Estimated by a model fitted to DFT

zinc-blende GaAs (F-43m), interstitial C next to interstitial Cl | ML-HSE06 | binding energy of the 0 complex: 1.18 eV
silicon, nearest-neighbor pair of a F interstitial and a Pd_Si substitution | ML-HSE06 | binding energy of the 0 complex: 1.05 eV
m-ZrO2, Hf atom occupying a Zr site next to interstitial Co | ML-HSE06 | fixed-charge binding energy for Hf_Zr(0) + Co_i(+3) → Hf_Zr–Co_i(+3): 0.07 eV
rutile GeO2 (P42/mnm), Mg on Ge's site next to interstitial N | ML-predicted HSE06 | complex binding energy for total charge +1: 2.77 eV